Estimates for ideal, clean interfaces

We ran ML-r2SCAN+rVV10 on monoclinic Hf2Te(100) deposited on hexagonal Pt2B(0001) and found that its work of separation W_sep is 3.09 J/m2.

When Pbam Ru5Si3(100) on I4/mcm Co2B(211) is calculated with ML-r2SCAN+rVV10, the work of separation W_sep is 4.82 J/m2.

When B27-TiB(001) deposited on cubic RbGeI3(100) is calculated with ML-r2SCAN+rVV10 (remark: this method failed a lab check: work of separation), the work of separation W_sep is 1.72 J/m2.

We ran ML-r2SCAN+rVV10 on trigonal Sm2O2Se(01-11) deposited on tetragonal SrTiN2(001) and found that its work of separation W_sep is 0.81 J/m2.

When fluorite-type NiSi2(111) deposited on rhombohedral MoS2(0001) is calculated with ML-r2SCAN+rVV10 (remark: this method failed a lab check: work of separation), the work of separation W_sep is 0.37 J/m2.

When cubic YMg(100) deposited on tetragonal TaAs(001) is calculated with ML-r2SCAN+rVV10, the work of separation W_sep is 3.22 J/m2.

We ran ML-r2SCAN+rVV10 on hexagonal AlB2(10-12) deposited on β-SiB3(100) (remark: this method failed a lab check: work of separation) and found that its work of separation W_sep is 3.03 J/m2.

We ran ML-r2SCAN+rVV10 on cubic TaN(100) deposited on tetragonal Y2Ge2O7(001) (remark: this method failed a lab check: work of separation) and found that its work of separation W_sep is 1.54 J/m2.

We ran ML-r2SCAN+rVV10 on fcc Au(110) deposited on orthorhombic ZrPtGe(001) and found that its work of separation W_sep is 2.8 J/m2.

When cubic YIr2(100) deposited on β′-NbRu(111) is calculated with ML-r2SCAN+rVV10, the work of separation W_sep is 4.63 J/m2.

When CrB-type NiB(010) deposited on trigonal Ag2F(10-10) is calculated with ML-r2SCAN+rVV10, the work of separation W_sep is 1.91 J/m2.

We ran ML-r2SCAN+rVV10 on pyrite-type CuS2(100) deposited on TiSi2(010) [Cmcm] and found that its work of separation W_sep is 2.35 J/m2.

We ran ML-r2SCAN+rVV10 on hcp Tl(0001) deposited on tetragonal Mo3B2(110) and found that its work of separation W_sep is 2.26 J/m2.

We ran ML-r2SCAN+rVV10 on Fm-3m Cu(111) on P-3m1 CaMg2As2(0001) (remark: this method failed a lab check: work of separation) and found that its work of separation W_sep is 1.37 J/m2.

When trigonal Ti6O(10-10) deposited on MAX-phase V2GaC(0001) is calculated with ML-r2SCAN+rVV10, the work of separation W_sep is 4.25 J/m2.

We ran ML-r2SCAN+rVV10 on orthorhombic ZrPtGe(100) deposited on monoclinic ZrTe3(10-1) and found that its work of separation W_sep is 3.03 J/m2.

We ran ML-r2SCAN+rVV10 on Fm-3m TaN(100) on Pca21 HfO2(100) (remark: this method failed a lab check: work of separation) and found that its work of separation W_sep is 2.33 J/m2.

We ran ML-r2SCAN+rVV10 on α-V3S(101) deposited on hexagonal Cd(0001) and found that its work of separation W_sep is 1.85 J/m2.

When cubic Co2MnGa(100) deposited on cubic HfPdSn(100) is calculated with ML-r2SCAN+rVV10 (remark: this method failed a lab check: work of separation), the work of separation W_sep is 3.47 J/m2.

When Au(001) on NbO(110) (niobium monoxide structure) is calculated with ML-r2SCAN+rVV10 (remark: this method has passed no lab check, and failed one on pairs that react), the work of separation W_sep is 2.6 J/m2.

We ran ML-r2SCAN+rVV10 on cubic YH2(111) deposited on monoclinic MoO2(10-1) and found that its work of separation W_sep is 2.49 J/m2.

We ran ML-r2SCAN+rVV10 on hexagonal Ti(10-10) deposited on hexagonal MoN(10-10) and found that its work of separation W_sep is 4.95 J/m2.

We ran ML-r2SCAN+rVV10 on rhombohedral LaAlO3(11-20) deposited on orthorhombic LiB3O5(100) and found that its work of separation W_sep is 1.85 J/m2.

When hexagonal YGa2(11-20) deposited on hexagonal Dy(0001) is calculated with ML-r2SCAN+rVV10, the work of separation W_sep is 2.41 J/m2.

When cubic V3Si(100) deposited on monoclinic TaON(11-1) is calculated with ML-r2SCAN+rVV10 (remark: this method failed a lab check: work of separation), the work of separation W_sep is 2.62 J/m2.

We ran ML-r2SCAN+rVV10 on orthorhombic BaGeO3(001) deposited on orthorhombic P(010) and found that its work of separation W_sep is 0.41 J/m2.

We ran ML-r2SCAN+rVV10 on β-W(110) deposited on orthorhombic V6Si5(010) and found that its work of separation W_sep is 5.8 J/m2.

We ran ML-r2SCAN+rVV10 on orthorhombic Cu3Sn(100) deposited on rhombohedral Cs2O(0001) (remark: this method failed a lab check: work of separation) and found that its work of separation W_sep is 0.5 J/m2.

When orthorhombic PtGe2(110) deposited on tetragonal HfO2(100) is calculated with ML-r2SCAN+rVV10 (remark: this method failed a lab check: work of separation), the work of separation W_sep is 0.83 J/m2.

When hexagonal Hf(0001) deposited on cubic InAs(110) is calculated with ML-r2SCAN+rVV10 (remark: this method failed a lab check: work of separation), the work of separation W_sep is 2.31 J/m2.

When tetragonal CoGa3(001) deposited on cubic NbO(100) is calculated with ML-r2SCAN+rVV10, the work of separation W_sep is 3.57 J/m2.

We ran ML-r2SCAN+rVV10 on I-42d CuAlS2(110) on Fm-3m CaF2(110) and found that its work of separation W_sep is 1.03 J/m2.